Estimates from a network trained on simulations for possibly hypothetical materials (not simulated directly):

Task: estimate the ML-DFT-r2SCAN result for Ti3Mo2Au3C4 in P-3m1.
Answer: permittivity at 633 nm (ε2) 19.4

Q: What does ML-DFT-r2SCAN give for InCoZn in I4mm?
A: The permittivity at 633 nm (ε2) is 25.8.

Q: What does ML-DFT-r2SCAN give for Al₂CrGa₅Rh₂Au in P4/mmm?
A: The permittivity at 633 nm (ε2) is 21.0.

Q: What does ML-r2SCAN+rVV10 give for platinum diselenide (PtSe₂) in P3̄m1?
A: The permittivity at 633 nm (ε2) is 22.3.

Q: What does ML-DFT-r2SCAN give for V₇SnSi₂Te₂ in Fmmm?
A: The permittivity at 633 nm (ε2) is 20.0.

Q: What does ML-DFT-r2SCAN give for La3NiGa3Zn2 in P-62m?
A: The permittivity at 633 nm (ε2) is 26.6.

Q: What does ML-DFT-r2SCAN give for Zr₂NbRh in Ama2?
A: The permittivity at 633 nm (ε2) is 31.1.

Q: What does ML-DFT-r2SCAN give for Rh₄Pd₃Sb in P4/mmm?
A: The permittivity at 633 nm (ε2) is 24.1.

Q: What does ML-DFT-r2SCAN give for BaAg₂SnAl in Imm2?
A: The permittivity at 633 nm (ε2) is 19.8.

Q: What does ML-DFT-r2SCAN give for La₂Pt₃IrGa₄ in P4̄m2?
A: The permittivity at 633 nm (ε2) is 17.0.

Q: What does ML-DFT-r2SCAN give for Ni₂FeGe in P4/mmm?
A: The permittivity at 633 nm (ε2) is 33.2.

Task: estimate the ML-r2SCAN+rVV10 result for Bi2CSc3 in P-3m1.
Answer: permittivity at 633 nm (ε2) 16.5

Q: What does ML-DFT-r2SCAN give for BaMg₂Ag₂Sn₂ in R3̄m?
A: The permittivity at 633 nm (ε2) is 16.6.

Q: What does ML-DFT-r2SCAN give for ZrTa₃Re₄ in R3m?
A: The permittivity at 633 nm (ε2) is 33.4.

Q: What does ML-DFT-r2SCAN give for ScPd₄Si₂ in Cmmm?
A: The permittivity at 633 nm (ε2) is 16.8.

Q: What does ML-r2SCAN+rVV10 give for La₇Sb₃PSe₃ in Immm?
A: The permittivity at 633 nm (ε2) is 5.3.